# Values estimated by a neural network for possibly hypothetical materials (not first-principles results)

Calculations on BaSm2PtO5 in P4/mbm with ML-r²SCAN shifted to the HSE06 gap yield a RI at 589 nm (along c) of 2.28.
With ML-r²SCAN shifted to the HSE06 gap, we obtain for BeGa2GeAs4 in I-42m a RI at 589 nm (along c) of 3.91.
Calculations on Fr2CrBr5 in #107 with ML-r²SCAN+rVV10 shifted to the HSE06 gap yield a RI at 589 nm (along c) of 1.89.
With ML-r²SCAN shifted to the HSE06 gap, we obtain for SrAl2SiO6 in #15 a RI at 589 nm (along c) of 1.62.
Calculations on PbUO4 in #57 with ML-r²SCAN shifted to the HSE06 gap yield a RI at 589 nm (along c) of 2.31.
With ML-r²SCAN shifted to the HSE06 gap, we obtain for ordered Cs1.5Li0.5AgH3 in #164 a RI at 589 nm (along c) of 1.90.
Calculations on KAs4O6Cl in #191 with ML-r²SCAN+rVV10 shifted to the HSE06 gap yield a RI at 589 nm (along c) of 1.82.
Calculations on Li2CoAgF6 in #164 with ML-r²SCAN shifted to the HSE06 gap yield a RI at 589 nm (along c) of 1.66.
Calculations on Li2Th(AsO4)2 in I41/amd with ML-r²SCAN shifted to the HSE06 gap yield a RI at 589 nm (along c) of 1.78.
Calculations on SrMgSeS in #25 with ML-r²SCAN+rVV10 shifted to the HSE06 gap yield a RI at 589 nm (along c) of 2.23.
Calculations on InCl3 in #62 with ML-r²SCAN+rVV10 shifted to the HSE06 gap yield a RI at 589 nm (along c) of 1.89.
Calculations on HScVF6 in #74 with ML-r²SCAN+U shifted to the HSE06 gap yield a RI at 589 nm (along c) of 1.48.
With ML-r²SCAN+rVV10 shifted to the HSE06 gap, we obtain for BaLaCuSe2S in #63 a RI at 589 nm (along c) of 2.71.
Calculations on Rb4Ge3H4N2O7 in #8 with ML-r²SCAN shifted to the HSE06 gap yield a RI at 589 nm (along c) of 1.66.
With ML-r²SCAN shifted to the HSE06 gap, we obtain for LiSn18Br6N9Cl4 in P1 a RI at 589 nm (along c) of 3.08.
Calculations on BaTb2ZnO5 in #62 with ML-r²SCAN shifted to the HSE06 gap yield a RI at 589 nm (along c) of 2.02.
With ML-r²SCAN+rVV10 shifted to the HSE06 gap, we obtain for GeBrF in #31 a RI at 589 nm (along c) of 2.07.
With ML-r²SCAN shifted to the HSE06 gap with spin–orbit coupling, we obtain for ordered Sr0.5Ca0.5S in #194 a RI at 589 nm (along c) of 2.20.
Calculations on Rb2ReOAu5 in #9 with ML-r²SCAN+rVV10 shifted to the HSE06 gap yield a RI at 589 nm (along c) of 3.20.
With ML-r²SCAN shifted to the HSE06 gap, we obtain for Ta3O7Cl in Cmmm a RI at 589 nm (along c) of 2.36.
With ML-r²SCAN shifted to the HSE06 gap, we obtain for Ba3Na14ZrU7O33 in #2 a RI at 589 nm (along c) of 1.90.
Calculations on LaBiO3 in Imma with ML-r²SCAN+U shifted to the HSE06 gap yield a RI at 589 nm (along c) of 2.33.
Calculations on Na2RuTaO6 in P21/c with ML-r²SCAN shifted to the HSE06 gap yield a RI at 589 nm (along c) of 3.16.
With ML-r²SCAN shifted to the HSE06 gap, we obtain for KTlZn2F6 in #123 a RI at 589 nm (along c) of 1.69.
Calculations on BaKO2 in #152 with ML-r²SCAN shifted to the HSE06 gap yield a RI at 589 nm (along c) of 1.76.
Calculations on Ga7GePb8Se7O46 in #6 with ML-r²SCAN shifted to the HSE06 gap yield a RI at 589 nm (along c) of 2.08.
Calculations on CsK2MnF5 in #140 with ML-r²SCAN+U+rVV10 shifted to the HSE06 gap yield a RI at 589 nm (along c) of 1.49.
Calculations on Rb2MgHF3 in #3 with ML-r²SCAN shifted to the HSE06 gap yield a RI at 589 nm (along c) of 1.49.
With ML-r²SCAN shifted to the HSE06 gap, we obtain for Rb3PdIn3O8 in #166 a RI at 589 nm (along c) of 1.91.
Calculations on HfSnO4 in #88 with ML-r²SCAN shifted to the HSE06 gap yield a RI at 589 nm (along c) of 2.05.
With ML-r²SCAN+rVV10 shifted to the HSE06 gap, we obtain for Sr2MgSb2 in #36 a RI at 589 nm (along c) of 3.61.
With ML-r²SCAN shifted to the HSE06 gap, we obtain for Cs7CaGe7Bi7O44 in P-1 a RI at 589 nm (along c) of 1.85.